Note: every value here is a machine-learned estimate of the named method's result; none was calculated or measured. Some random noise has been added.

For the relaxed separation work (lower of the values for leaving the impurity on the film or on the substrate) for Ag(111)/NiGe(111) with 8.6e14 atoms/cm² of F between film and substrate (remark: not checked against measurements), the ML-predicted r²SCAN value is 0.6 J/m2.
For a system consisting of a F–Cu defect pair (F$_\text{i}$–Cu$_\text{Si}$) in zinc-blende SiGe (atomically ordered alloy), the ML-predicted HSE06 association energy (neutral pair from neutral constituents, energy cost of separating the pair) is 1.06 eV.
At the ML-predicted HSE06 level, the binding energy (positive if they attract) (between neutral defects) for Ru on Ge's site next to Ru on Si's site in zinc-blende SiGe (F-43m, an ordered alloy) is 0.47 eV.
For reference, the ML-predicted HSE06 binding energy (positive if they attract) (between neutral defects) for the F–Hf complex (F_{i}–Hf_{Ge}) in zinc-blende GeSi (F-43m, #216, an ordered alloy) is 1.6 eV.
For the Tl(0001)/NbB(111) boundary decorated with N at a dose of 3.6e14 cm^-2 (remark: not checked against measurements), the ML-predicted r²SCAN interfacial work of separation is 0.9 J/m2.
Q: What is the ML-predicted HSE06 complex binding energy (neutral pair from neutral constituents, energy released on pairing) for H on S's site next to O on S's site in zinc-blende ZnS (F-43m)? A: 0.4 eV.
For an extra Ti atom between lattice sites added to the vacancy-dopant cluster Zn2V in Si (remark: all defects neutral), the interstitial trapping energy at the ML-predicted HSE06 level of theory is 2.07 eV.
We report the ML-predicted HSE06 binding energy (positive if they attract) (between neutral defects) for Y on Ca's site next to interstitial Ag in CaF2 (Fm-3m) as 0.7 eV.
ML-predicted r2SCAN+rVV10 | Pt-terminated PtCoO$_{2}$(0001) covered first with H at a dose of 6.3e14 cm^-2 and then with Pd(111) (remark: this method has passed no lab check, and failed one on pairs that react) | relaxed interfacial work of separation | about 3.69 J/m2
In the case of Hf-site Pd next to an O vacancy in orthorhombic hafnium oxide (Pca2₁), the binding energy (positive if they attract) (between neutral defects) from ML-predicted HSE06 is 4.9 eV.
The ML-predicted HSE06 number for the pair binding energy (neutral pair from neutral constituents, isolated defects minus complex) of an interstitial Mn atom complexed with a Te-on-O substitution in cuprite cuprous oxide is about 0.3 eV.
Here the binding energy of the complex (neutral defects, positive = bound) for a pair made of Zr in an interstitial position and Cl in an interstitial position in hexagonal La2O3 is given by ML-predicted HSE06 as about 4.29 eV.
If ML-predicted r2SCAN+rVV10 is used for Co(0001) on corundum-type In$_{2}$O$_{3}$(01$\bar{1}$2) with 0.65 ML of H between them (remark: this method failed a lab check: a work of adhesion's change between two substrates), the resulting impurity-modified work of separation is 1.1 J/m2.
Entry for Pb(111) in contact with B-terminated TaB$_{2}$(0001) across an interface containing C at a dose of 1.1e15 cm^-2 (remark: not checked against measurements): ML-predicted r²SCAN work of separation = 0.02 J/m2.
For a sulfur–nitrogen defect pair (S_N–N_i) in gallium nitride, ML-predicted HSE06 gives the association energy (neutral defects, positive = bound) as 2.26 eV.
As for the interface between AgMg(110) and MoB(112) containing B at a coverage of 0.45 ML (remark: not checked against measurements), the relaxed interfacial work of separation with ML-predicted r²SCAN comes out at 2.31 J/m2.
Modelling interstitial S located at the Si(111)/WB$_{2}$ boundary (remark: an idealized interface) with ML-predicted r²SCAN, one finds that the interface segregation energy (lowest-energy interface site minus semiconductor bulk site) is -3.1 eV.
Entry for a niobium–nickel defect pair (Nb$_{i}$–Ni$_{Ti}$) in anatase O$_2$Ti: ML-predicted HSE06 pairing energy (energy cost of separating the pair) for neutral defects = 5.1 eV.
